Learned estimates of DFT results.

- hexagonal FrAs4O6Br (P6/mmm, #191): ML-r2SCAN+rVV10 mh* 1.2 mₑ
- rhombohedral CaBePBr (R-3m, #166): ML-r2SCAN+rVV10 mh* 0.9 mₑ
- orthorhombic Cs2CuCl4 (Cmce, #64): ML-r2SCAN+rVV10 mh* 2.3 mₑ
- orthorhombic SrIn2Te2Se2 (Cccm, #66): ML-r2SCAN+rVV10 mh* 0.7 mₑ
- triclinic CsRb2Ag2GaSeS3 (P-1, #2): ML-r2SCAN+rVV10 mh* 1.8 mₑ
- triclinic Sr3LaMn2Ti2O12 (P-1, #2): ML-r2SCAN+U mh* 1.2 mₑ
- rhombohedral Rb4In3BiO8 (R-3m, #166): ML-r2SCAN mh* 1.9 mₑ
- K2OBeBiSb (Pmc21): ML-r2SCAN+rVV10 mh* 0.4 mₑ
- rhombohedral KCo2TeO6 (R3, #146): ML-r2SCAN+U mh* 10 mₑ
- ErNbH4C3N6 (P-1): ML-r2SCAN+rVV10 mh* 2.4 mₑ
- orthorhombic LaLuSc2O6 (Pmc21, #26): ML-r2SCAN+U mh* 3.0 mₑ
- triclinic Cs2YTlIBr5 (P-1, #2): ML-r2SCAN+rVV10 mh* 1.3 mₑ
- Sm3(SeO3)4F (P63mc): ML-r2SCAN mh* 5 mₑ
- orthorhombic BaAsF5 (Pbcm, #57): ML-r2SCAN mh* 6 mₑ
- monoclinic Ag2BeGeTeSe3 (Cm, #8): ML-r2SCAN+rVV10 mh* 0.5 mₑ
- orthorhombic LiMgLa3FeO8 (Amm2, #38): ML-r2SCAN+U mh* 5 mₑ